compound, theory, shortest interatomic distance across the interface [angstrom]
ilmenite-type CaSnO3(10-14) covered by Ta2Te3(20-1), ML-r²SCAN+rVV10, 2.85
bixbyite-type Pr2O3(110) covered by Sn(100), ML-r²SCAN+rVV10, 2.12
Fm-3m HoN(100) on R-3c IrF3(01-12), ML-r²SCAN+rVV10, 2.20
Fm-3m NaH(100) on C2/c Ta2O5(110), ML-r²SCAN+rVV10, 1.90
TaN(10-10) (P-6m2) covered by GdInO3(10-10), ML-r²SCAN+rVV10, 1.93
I4/mcm Nb5Ge3(211) on Fm-3m DyH2(111), ML-r²SCAN+rVV10, 1.96
KAuO2(010) covered by cubic GeTe(100), ML-r²SCAN+rVV10, 3.52
LiNbO3(11-20) covered by ZnRh2O4(110), ML-r²SCAN+rVV10, 1.94
C2/c BiO2(100) on P21 HfZrO4(001) [ferroelectric hafnia (100)], ML-r²SCAN+rVV10, 2.19
MnF2(110) covered by CaF2(110), ML-r²SCAN+rVV10, 2.08
"GaPO4(10-10) covered by Bi2O2Se(103), fit 3", ML-r²SCAN+rVV10, 1.90
AlN(0001)A covered by Ag(111), ML-r²SCAN+rVV10, 2.29
Pnma SnSe(100) on Pnma BaSi2O5(100), ML-r²SCAN+rVV10, 3.08
Bi2O2Se(101) covered by HfRu(110), ML-r²SCAN+rVV10, 2.03
I4/mcm Ta2Ni(110) on P213 PdGa(100), ML-r²SCAN+rVV10, 2.52
R-3 MgPSe3(0001) on P-3m1 Ge2Sb2Te5(0001), ML-r²SCAN+rVV10, 3.77